At the ML-r²SCAN on a learned potential's paths level, migration of the Ta vacancy in AuNb6Ta5 (Immm) (path: the easiest) shows a migration barrier of 1.12 eV. According to ML-r²SCAN on a learned potential's paths, Se migration by the vacancy mechanism in CaLaAgSeS2 (R3m) (charge: 1, path: the easiest) has a migration barrier of 1.33 eV.